Machine-learning estimates, not calculations

Task: estimate the ML-estimated r²SCAN+rVV10 result for NdMg$_2$(110)/TaB$_2$(10$\bar{1}$1).
Answer: ideal work of separation (W$_{sep}$) 2.63 J/m²

Q: What does ML-estimated r²SCAN+rVV10 give for Rb$_2$CaH$_4$(001)/LiF(100)?
A: The ideal work of separation (W$_{sep}$) is 0.14 J/m².

Task: estimate the ML-estimated r²SCAN+rVV10 result for ScPd$_3$(110)/LaPt$_2$(110).
Answer: ideal work of separation (W$_{sep}$) 3.67 J/m²

Task: estimate the ML-estimated r²SCAN+rVV10 result for LaPt$_2$(110)/Ba$_3$SnO(110).
Answer: ideal work of separation (W$_{sep}$) 1.8 J/m²

Q: What does ML-estimated r²SCAN+rVV10 give for P6/mmm YSi2(11-20) on Im-3m W(110)?
A: The ideal work of separation (W$_{sep}$) is 3.44 J/m².

Task: estimate the ML-estimated r²SCAN+rVV10 result for PdAs$_2$(100)/CuCrO$_2$(1$\bar{1}$02) (remark: this method failed a lab check: work of separation).
Answer: ideal work of separation (W$_{sep}$) 1.26 J/m²

Task: estimate the ML-estimated r²SCAN+rVV10 result for CuAu$_3$(100)/monoclinic ZrO$_2$(111) (remark: this method failed a lab check: work of separation).
Answer: ideal work of separation (W$_{sep}$) 1.06 J/m²

Task: estimate the ML-estimated r²SCAN+rVV10 result for Pnma HfSi(110) on Pbam Ru5Si3(010).
Answer: ideal work of separation (W$_{sep}$) 4.41 J/m²

Task: estimate the ML-estimated r²SCAN+rVV10 result for the B-terminated TaB$_2$(0001)/Rh(111) interface (remark: this method has passed no lab check, and failed one on pairs that react).
Answer: separation work 4.65 J/m²

Task: estimate the ML-estimated r²SCAN+rVV10 result for the N-terminated tungsten carbide-structured TaN(0001)/Pd(111) interface (remark: this method has passed no lab check, and failed one on pairs that react).
Answer: separation work 2.51 J/m²

Task: estimate the ML-estimated r²SCAN+rVV10 result for Mg$_2$Si(110)/CuInTe$_2$(110).
Answer: ideal work of separation (W$_{sep}$) 1.41 J/m²

Task: estimate the ML-estimated r²SCAN+rVV10 result for RbBr(100)/Ba$_2$ZrS$_4$(001).
Answer: ideal work of separation (W$_{sep}$) 0.56 J/m²